# Neural-network predictions

ordered BaSe₀.₂₅S₀.₇₅ (space group C2/m), evaluated at temperature T = 300 K by ML-r2SCAN+rVV10 => phonon frequency below which 50% of the heat is carried 38.3 cm⁻¹
ordered Sn₁.₂Ge₁.₈PoO₈ (space group P2₁/c) by ML-HSE => predicted band-gap energy (incl. SOC) 3.59 eV
HgSe2S2 (space group P-421m) by ML-DD-r2SCANH with spin-orbit coupling => lowest direct band-to-band transition energy minus band gap in DD-r2SCANH 0.054 eV
hexagonal TiB₂(0001) on cubic AuZn(110), lattice match 4 by ML-r2SCAN+rVV10 => contact potential Vc -0.02 eV